These calculated values have been blurred a little, so none is exact

{"formula": "monoclinic HfO2", "sg": "P21/c", "case": "V_Hf-Li_i complex", "xc": "approximate HSE06", "remark": "the host may rearrange around v_Hf–Li_i(+1); the host may rearrange around v_Hf(0)", "reaction energy gain for v_Hf(0) + Li_i(+1) → v_Hf–Li_i(+1) [eV]": 2.06}
{"formula": "4H-SiC", "case": "Sc atom occupying a Si site beside Be in place of one Si atom", "xc": "approximate HSE06", "remark": "Be_Si–Sc_Si(+1) can rearrange into a lower defect; Be_Si–Sc_Si can rearrange into a lower defect", "transition level above valence band (+1/0) [eV]": 0.24}